Machine-learning estimates, not calculations

β-Ga2O3, Re on Ga's site next to interstitial Cr / surrogate HSE06 / complex binding energy, Re_Ga(+1) + Cr_i(+1) → Re_Ga–Cr_i(+2) 0.02 eV
baddeleyite (ZrO2), Al on Zr's site next to In on Zr's site / surrogate HSE06 / neutral binding energy 1.53 eV
3C-SiC, substitutional Be on the Si site in the first coordination shell of S on the C sublattice / ML-estimated HSE06 / complex binding energy, Be_Si(-2) + S_C(+2) → Be_Si–S_C(0) 3.14 eV
polar orthorhombic HfO2, extra Fe atom between lattice sites adjacent to the F_O substitutional defect / ML-estimated HSE06 / binding energy of the neutral pair 0.65 eV
wurtzite GaN, Be replacing a Ga atom next to an extra, interstitial Na atom / ML-estimated HSE06 / binding energy with the Fermi level at mid-gap 0.85 eV